Values estimated by a neural network for real and hypothetical materials (not calculations).

[ML-DFT (r2SCAN)] tetragonal Al8Mn4Nd (No. 139): formation energy with spin-orbit coupling = -0.4 eV/atom
[ML-r2SCAN+rVV10] tetragonal Mo5Si3(100)/cubic Gd2Sn2O7(110) interface: interface dipole = 0.6 eV
[ML-DFT (r2SCAN)] monoclinic VAlO4 (No. 13): vibrational free energy (200 K) = 79 meV/atom
[ML-r2SCAN+U] monoclinic PdNiF4 (No. 4): Debye temperature = 317 K
[ML-DFT (r2SCAN)] rhombohedral Pd3Ni2Ga2Sr3 (No. 160) (remark: probably metallic, and in good metals electrons carry most of the heat): minimum lattice thermal conductivity = 0.56 W/(m K)
[ML-DFT (r2SCAN)] monoclinic Cu3RbTe2 (No. 12): universal anisotropy index = 1.7
[ML-DFT (r2SCAN)] TaTiSnC (P-3m1): density = 10 g/cm³
[ML-r2SCAN with spin–orbit coupling] tetragonal In2CdGeP4 (No. 82): conduction spin splitting = 0 meV